# Properties predicted by machine learning (not simulated directly)

compound  symmetry  method  remark  result
CaMg7B16  P6/mmm  ML-DFT-r2SCAN  -  mean linear thermal expansion at 300 K 9 ppm/K
SmPtGeBr7  P-1  ML-r²SCAN+rVV10  4f levels left out  predicted band gap 1.6 eV